Calculated results with some random noise added

At the approximate HSE06 hybrid DFT level, the Ga<sub>i</sub>-C<sub>O</sub> associate in beta-gallium oxide [C2/m] shows an association energy (positive if bound) for neutral defects of 4.14 eV. According to approximate HSE06 hybrid DFT, the Be<sub>i</sub>-Mg<sub>Ga</sub> associate in wurtzite gallium nitride has an association energy (positive if bound) for Mg<sub>Ga</sub><sup>-</sup> + Be<sub>i</sub><sup>2+</sup> ⇌ (Mg<sub>Ga</sub>-Be<sub>i</sub>)<sup>+</sup> of 1.61 eV. According to approximate HSE06 hybrid DFT, the Zn<sub>Si</sub>-Pt<sub>Si</sub> associate in diamond cubic silicon has an association energy (positive if bound) for Fermi level at the conduction band minimum of 0.44 eV. According to approximate r2SCAN meta-GGA, H migration by the interstitial mechanism in Mo [Im-3m] (bcc) has a migration barrier in all three dimensions of 0.21 eV. At the approximate r2SCAN meta-GGA level, Al migration by the interstitial mechanism in HfO2 [Pca21] (polar orthorhombic, charge +3) (remark: 1 of the search's elastic bands or relaxations gave no result, which could hide a lower path) shows a [0 0 1] migration barrier of 2.07 eV. According to approximate HSE06 hybrid DFT, the O<sub>i</sub>-Sn<sub>In</sub> associate in bixbyite indium oxide has a trap level E<sub>t</sub> − E<sub>v</sub> (+/2+) of 0.11 eV. According to approximate HSE06 hybrid DFT, the C<sub>O</sub>-C<sub>O</sub> associate in ordered Hf<sub>0.5</sub>Zr<sub>0.5</sub>O<sub>2</sub> [Pc] (ordered mixed crystal) (remark: a level of C_O–C_O may be missing) has a trap level E<sub>t</sub> − E<sub>v</sub> (4-/2-) of 5.15 eV. At the approximate HSE06 hybrid DFT level, Mo migration by the interstitial mechanism in ZnO [P63mc] (wurtzite, charge +4, unpaired electrons: 2) (remark: In r2SCAN a form with the displaced host atom further from the guest, or the host further rearranged, lies up to 0.8 eV below the lowest compact form) shows a migration barrier in the (0 0 1) plane of 0.91 eV.